# ML estimates for real and hypothetical materials (not simulated directly)

We ran ML-DFT-r2SCAN on Sc₃Ni₂Ge₇ (Cmmm, no. 65) and found that its predicted band gap is 0.00 eV.
When V_{O} in Sr₂AlTaO₆ (I4/m, no. 87) (growth conditions giving the lowest defect formation energy) is calculated with ML-r²SCAN with HSE06 band edges (remark: further charges may be stable), the formation energy with Fermi level in mid gap is -0.45 eV.
When Zr₂V₆Co₁₉Pt₄ (P4/mmm, no. 123) is calculated with ML-DFT-r2SCAN, the bulk modulus is 204 GPa.
When amorphous Si47La29Y24 oxide is calculated with ML-DFT-r2SCAN (remark: a learned potential made the glass), the formation energy is -3.40 eV/atom.
When amorphous Hf43Zn36Ta21 oxide is calculated with ML-r²SCAN+rVV10 (remark: a learned potential made the glass), the Young's modulus is 119 GPa.
When Mg₃Ni₈Sn (R3m, no. 160) is calculated with ML-DFT-r2SCAN, the energy of formation is -0.15 eV per atom.
We ran ML-r²SCAN+U on a (01-12) slab of 1:2 ordered perovskite Ba₃Ta₂MgO₉ (from the bulk band edges) and found that its ionization potential is 5.82 eV.
When monolayer ZrSe2 on Cd(0001) is calculated with ML-r²SCAN+rVV10, the unrelaxed work of separation is 0.58 J/m².
When Ba₅CuAl₂(BO₃)₆ (R-3, no. 148) is calculated with ML-DD-r²SCANH with spin-orbit coupling, the predicted band gap is 4.87 eV.
We ran ML-HSE06 + spin-orbit coupling on Al0.1875Ga0.8125As0.4375P0.5625/Zn0.1875Cd0.8125Se on ZnSe(001) (remark: this method failed a lab check) and found that its electron barrier from the first layer into the second is -0.82 eV.
We ran ML-RPBE on the (001) surface of Ta5Cd2As (I4/mcm) and found that its adsorption energy of O by RPBE is -2.27 eV.
We ran ML-r²SCAN with hybrid band edges on the GeO₂/In₂AsP interface (remark: a learned potential made the glass; this method failed a lab check) and found that its electron barrier is 1.86 eV.
When MoN(10-10) [P6₃mc] on top of ZnSiAs₂(110) [I-42d] is calculated with ML-r²SCAN+rVV10 (remark: this method failed a lab check), the work of separation is 1.84 J/m².
We ran ML-DFT-r2SCAN on ZrSnSi₂O₇ (C2, no. 5) and found that its mean lattice thermal conductivity with one isotope of each element at 300 K by the Boltzmann equation in r2SCAN is 2.07 W/(m K).
We ran ML-r²SCAN with hybrid band edges on the Be₀.₈Zr₀.₂O₁.₂/4H-SiC interface (remark: a learned potential made the glass; this method failed a lab check) and found that its electron barrier is 1.31 eV.
We ran ML-DFT-r2SCAN on CsTb₂ScMoO₈ (C2, no. 5) and found that its energy of formation is -3.17 eV per atom.